Estimates, from a fitted model

For each compound: ML-estimated lattice thermal conductivity κ_L [W/mK]; ML-estimated volume per atom V₀ [Å³/atom]
SbSe 0.68 27.4
Ta₀.₈₁Co₀.₈Fe₀.₂Sb (tantalum cobalt iron antimonide) 2.41 17.39
GdMg2Bi2 4.58 29.8
Cu₀.₀₂₉₇Ag₀.₀₀₀₃As₁.₉₄Te₂.₉₄ 0.60 28.4
BaCuSe₂ (barium copper selenide) 0.93 25.6
Ca2ZnSb2 1.38 28.0
FeCuSb₆ (iron copper antimonide) (Im-3, No. 204) 2.36 24.5
Pnma Ca2Ga5P5 5.3 21.1
V0.85Co0.58Ni0.42N 14.0 9.64
GeISb 1.70 33.5
GdSeI 1.60 34.5
Zr-Au-Al compound ZrAuAl (F-43m, No. 216) 11.3 18.49
Ca₅Ga₂Sb₆ (calcium gallium antimonide) 1.20 28.9
Al-Zr-Ru compound Al₀.₃Zr₀.₇Ru 8.3 16.21
MgSb₂Sn 4.89 33.6
RuBrSb6 1.26 28.3